| Compound | Symmetry | Functional | Remark | Result |
|---|---|---|---|---|
| In0.3125Ga0.6875P0.125Sb0.875/aluminum arsenide heterostructure, (001) orientation, at the in-plane lattice constant of InAs | - | ML-HSE06 + SOC | - | estimated band gap E_g of the second layer 1.13 eV |
| W70Ba30 metallic glass | - | ML-r2SCAN | a learned potential made the glass | average bond length 3.213 Å |
| orthorhombic Ba2ZnSi | Amm2 | ML-r2SCAN | - | DOS(E_F) (with SOC) 0.342 per eV per atom |
| MgNiCu2 | P4/mmm | ML-r2SCAN | - | stiffness coefficient c66 78.9 GPa |
| monoclinic ordered Al2CSe0.5S0.5 | Pc | ML-r2SCAN+rVV10 | - | energy separation to the next conduction band 0.54 eV |
| C5H6INO5 | P-1 | ML-r2SCAN+rVV10 | - | hole DOS effective mass 7.9 m_0 |
| tetragonal Zn6Co3Ni2IrW4 | I-4m2 | ML-r2SCAN | - | 633 nm reflectance 58.1 % |
| tetragonal CaScMgPt2 | I-4m2 | ML-r2SCAN | - | resistivity–mean free path product (ρλ) 16.9 ×10⁻¹⁶ Ω m² |
| rhombohedral Ca2Ti2Zn15 | R-3m | ML-r2SCAN | - | K/μ 1.59 |
| triclinic Y2Ti3Mn4Zn15Pt6 | P1 | ML-r2SCAN | - | Fermi-level density of states 0.440 per eV per atom |
| La2Ni3Ge2 | P21/c | ML-r2SCAN | - | Fermi-level density of states 0.562 per eV per atom |
| triclinic Y6V2In | P1 | ML-r2SCAN | - | spin polarization at the Fermi level 1 % |
| monoclinic Sn3GeO5 | P2_1 | ML-r2SCAN | - | electron Fröhlich coupling constant 2.46 |
| VPO4 | Cmcm | ML-r2SCAN+U | - | Θ_CW -29 K |
| film of F-43m niobium iron antimonide (100) on Fm-3m lithium chloride (100) | - | ML-r2SCAN+rVV10 | - | interface dipole 0.81 eV |
| gallium nitride/InGaN (31.25% In) heterostructure, (0001) orientation, at the in-plane lattice constant of GaN | - | ML-HSE06 + SOC | - | estimated band gap E_g of the first layer 3.27 eV |